compound, space group, case, method, result
TaNi15Si24(10-12) slab, P3m1, -, ML-RPBE, N adsorption energy (RPBE) -0.60 eV
La6TiGe2S14(0001) slab, P3, -, ML-RPBE, O adsorption energy (RPBE) -0.71 eV
CaNi2As2(411) slab, I4/mmm, -, ML-RPBE, H adsorption energy (RPBE) 0.31 eV
Cu7Se4, Pnma, (201) surface, ML-RPBE, H adsorption energy (RPBE) 0.20 eV
Ba2TiO4(001) slab, I4/mmm, -, ML-RPBE, Cl adsorption energy (RPBE) -0.01 eV
Al16Sb19(01-12) slab, R3, -, ML-RPBE, H adsorption energy (RPBE) -0.09 eV
HfTi3Au4(100) slab, Pm-3m, -, ML-RPBE, N adsorption energy (RPBE) -2.13 eV
Ir3Bi8(10-11) slab, R-3, -, an ML model of the study of adsorption in HSE06 (starting from r²SCAN's structures), ΔE_ads(OH) at the HSE06 level 0.22 eV
CaMn3Co10Si9(40-1) slab, C2/m, -, ML-r2SCAN, ΔE_H* (r2SCAN) -0.89 eV
MnAuSn, I4/mmm, (001) surface, ML-RPBE, O adsorption energy (RPBE) 1.13 eV
VAs, P63/mmc, (10-13) surface, ML-RPBE, H adsorption energy (RPBE) -0.19 eV
Mg2Al3Si5(102) slab, P4/mmm, -, ML-RPBE, RPBE E_ad(CO) -0.55 eV